# Surrogate-model predictions for real and hypothetical materials

* monoclinic Cs4Re6S13 in C2/c, Re_i defect, optimal growth conditions for forming the defect: ML-r2SCAN+rVV10 with HSE06 band edges (remark: further charges may be stable) formation energy (E_F = E_g/2) 3.7 eV
* CuCdAlTe3 in Cm, N on Te's site, in the growth that favours it most: ML-r2SCAN+rVV10 with HSE06 band edges (remark: further charges may be stable) formation energy (E_F = E_g/2) 2.7 eV
* tetragonal LiNdOTe in P4/nmm, Li_i defect, optimal growth conditions for forming the defect: ML-r2SCAN with HSE06 band edges (remark: further charges may be stable) formation energy (E_F = E_g/2) 0.4 eV
* tetragonal PbTiO3 in P4mm, N_O defect, optimal growth conditions for forming the defect: ML-r2SCAN with HSE06 band edges (remark: further charges may be stable) formation energy (E_F = E_g/2) 2.4 eV